Machine-learning estimates, not calculations

crystal & symmetry & system & theory & remark & result \\
\hline
quartz (SiO2) & P3221 & Li on Si's site next to interstitial F & estimated HSE06 & shallow levels aren't counted & thermodynamic charge transition level (+1/0) from the valence band 1.1 eV \\
diamond cubic Si & - & nearest-neighbor pair of interstitial lithium and interstitial fluorine & estimated HSE06 & shallow levels aren't counted & transition level below conduction band (+2/0) 0.85 eV \\
zinc-blende GaAs & - & 1NN complex of one Si atom in place of a host As atom with the Te_As substitutional defect & estimated HSE06 & - & binding energy (positive if they attract) (Fermi level at mid-gap) 0.28 eV \\
α-Al2O3 & R-3c & N_i defect and the Zr-on-Al substitution side by side & ML-predicted HSE06 & - & binding energy associated with Zr_Al(-1) + N_i(-1) → Zr_Al–N_i(-2) 0.67 eV \\
diamond-cubic Ge & Fd-3m & Bi substituting for Ge in the first coordination shell of a single Cl atom replacing Ge & surrogate HSE06 & - & binding energy with the Fermi level at the valence band's top 0.44 eV \\
tetragonal SrTiO3 & - & P-on-Ti substitution and In occupying one Sr site side by side & ML-predicted HSE06 & - & energy released by the reaction In_Sr(+1) + P_Ti(+1) → In_Sr–P_Ti(+2) 0.09 eV \\
BN & F-43m & tin replacing a boron atom paired with a W_B substitution & ML-HSE06 & - & binding energy (positive if they attract) (Sn_B(+1) + W_B(+3) → Sn_B–W_B(+4)) -2.1 eV \\
rhombohedral LaAlO3 & - & first-neighbour pair formed by Sr occupying one Al site and F at a site normally held by O & surrogate HSE06 & - & binding energy (positive if they attract) (F_O(+1) + Sr_Al(-1) → F_O–Sr_Al(0)) 0.56 eV \\